Rough figures, taken from calculations and perturbed at random

HfO2 (space group Pca21), C on O's site next to Ta on Hf's site; approximate HSE06; pairing energy (isolated defects minus complex) for C_{O} (q = -2) + Ta_{Hf} (q = +1) -> (C_{O}–Ta_{Hf}) (q = -1): 0.87 eV
4H-SiC (space group P63mc), Al on Si's site next to C on Si's site; approximate HSE06; pairing energy (isolated defects minus complex) for Al_{Si} (q = 0) + C_{Si} (q = 0) -> (Al_{Si}–C_{Si}) (q = 0): 0.23 eV